None of the values below was calculated or measured; each is a machine-learned estimate of what the named method would yield. Some random noise has been added.

Density functional theory with estimated HSE06 puts the interstitial-to-cluster binding energy for an extra N atom between lattice sites held at a cluster of one Sb substituted next to a vacancy in diamond cubic silicon (remark: all defects neutral) at about 3.7 eV.
Using estimated HSE06, we find that the binding energy (positive if they attract) (between neutral defects) for a defect pair of an Ag substitutional and a vanadium substitutional in diamond-cubic germanium is 0.9 eV.
If you need the sequential binding energy (energy with which the preformed neutral cluster holds one further neutral interstitial) for a dopant-vacancy complex of composition BeV in Si with Sc at an interstitial site attached, estimated HSE06 gives about 4.1 eV.
Question: For Sn on Ge's site next to Te on Ge's site in diamond-cubic Ge (Fd-3m), what is the binding energy of the complex for neutral defects (energy released on pairing) in estimated HSE06? Answer: 0.3 eV.
The estimated HSE06 value of the E<sub>bind</sub> for neutral defects (positive if bound) for interstitial W neighboring interstitial Al (W<sub>i</sub>–Al<sub>i</sub>) in zinc-blende Si<sub>0.5</sub>Ge<sub>0.5</sub> (long-range-ordered alloy) is 0.72 eV.
The association energy (neutral pair from neutral constituents, positive if bound) that estimated HSE06 assigns to B on Ge's site next to interstitial Li in zinc-blende SiGe (F-43m, an ordered alloy) is 1.2 eV.
If you need the binding energy for neutral pair from neutral constituents (> 0 is attractive) for the Li–Br complex (Li_i–Br_Si) in silicon-I, estimated HSE06 gives 0.3 eV.
Question: For Ru on Ge's site next to interstitial Cu in diamond-cubic Ge (Fd-3m), what is the Eb (energy released on pairing) for neutral pair from neutral constituents in estimated HSE06? Answer: 1.3 eV.
The estimated HSE06 number for the full dissociation energy (cost of separating the cluster into a vacancy and individual dopants, all neutral) of the vacancy-centred Sb3MgV cluster in diamond cubic Si (Fd-3m) is 6.97 eV.
With exchange and correlation described by estimated HSE06, the binding energy (positive if they attract) (between neutral defects) for interstitial N next to interstitial Zn in zinc-blende SiGe (F-43m, an ordered alloy) is 1.4 eV.
For a vacancy of Si next to interstitial Nb in diamond cubic Si (Fd-3m), we find the estimated HSE06 association energy (neutral pair from neutral constituents, positive means attraction) to be about 2.9 eV.
With estimated HSE06, the trapping energy (energy released when the neutral cluster binds one more neutral interstitial) for a vacant site bordered by one Bi in substitutional positions in Si after capturing an interstitial vanadium atom is 2.5 eV.
In estimated HSE06, the interstitial-to-cluster binding energy associated with the complex formed when an interstitial Nb atom joins a vacancy with three Ga on neighbouring lattice sites in diamond cubic Si (Fd-3m) (remark: all defects neutral) is 2.2 eV.
According to estimated HSE06, the E_bind (energy cost of separating the pair) for neutral pair from neutral constituents for the Nb_{Si}–Cd_{Si} center in Si equals 1.43 eV.
